Estimates, from a fitted model

props['Sc5Sb2.4N1.6']['ML-estimated highest phonon frequency'] = '505 cm^-1'